Predictions of a model fitted to DFT for known or invented materials (not calculations):

- Ca7MgP8 (Cm): ML-r²SCAN+rVV10 K0 58 GPa
- Mg3Ga4Ag2TePd6 (P-62m): ML-DFT-r2SCAN K0 106 GPa
- NbWCo2 (Pbcm): ML-DFT-r2SCAN K0 227 GPa
- La4Ti3S12 (P-3): ML-DFT-r2SCAN K0 74 GPa
- SiOTe (P21/c): ML-r²SCAN+rVV10 K0 17 GPa
- BeCoGa2 (I4/mmm): ML-DFT-r2SCAN K0 131 GPa
- YIr2Ge2 (I4/mmm): ML-DFT-PBEsol K0 168 GPa
- Nb3V6AgRu2 (Amm2): ML-DFT-r2SCAN K0 202 GPa
- TiTaB2 (I4_1md): ML-DFT-r2SCAN K0 257 GPa
- Li3NdZrNi3 (Cmcm): ML-DFT-r2SCAN K0 57 GPa
- Y4AlSe2 (Cmcm): ML-DFT-r2SCAN K0 69 GPa
- Sc4CoNi2 (R-3m): ML-DFT-r2SCAN K0 91 GPa
- NaPb8Sn18Te27 (Fm-3m): ML-DFT-r2SCAN K0 42 GPa
- Ca2YGaN (I-4): ML-r²SCAN+rVV10 K0 58 GPa
- Sc2AsTe (P6_3/mmc): ML-r²SCAN+rVV10 K0 83 GPa
- BaAsO4 (P-1): ML-DFT-r2SCAN K0 48 GPa
- Ga3CrO6 (I4_122): ML-DFT-r2SCAN K0 201 GPa
- Ti2GeO2 (Pnma): ML-DFT-r2SCAN K0 141 GPa
- Mg2Nb5Ir5Al3Sb2 (Imm2): ML-DFT-r2SCAN K0 177 GPa
- BiMgZnInO6 (R3): ML-DFT-r2SCAN K0 149 GPa
- V2MoMn3 (R-3m): ML-DFT-r2SCAN K0 117 GPa
- LiEr3Co6O14 (P2/c): ML-DFT-r2SCAN K0 186 GPa
- BiZr8 (I4/mmm): ML-DFT-PBEsol K0 102 GPa
- Nb7B2 (Pmc2_1): ML-DFT-r2SCAN K0 199 GPa